Sr2La2Ga8Co3Cu8 [P4/mmm] | ML-DFT-r2SCAN | C_abs/V of a small sphere in water (700–1350 nm): 5.13 μm²/μm³